Calculated results with some random noise added

A complex of Al occupying one Ti site and Mg on the Ti sublattice at nearest-neighbour separation in tetragonal SrTiO3 was studied in approximate HSE06 (remark: sensitive to the host's soft mode; the perfect host can distort, which the reference lacks; the host may rearrange around Al_Ti–Mg_Ti(0); the host may rearrange around Mg_Ti(0)), where its binding energy with pair and constituents neutral equals 0.24 eV.
Within approximate HSE06, the V_Cd-V_Cd pair in cubic CdTe (remark: v_Cd–v_Cd(0) can rearrange into a lower defect; the host may rearrange around v_Cd–v_Cd(0); v_Cd–v_Cd can rearrange into a lower defect) is found to have a E_B (neutral) of 1.04 eV.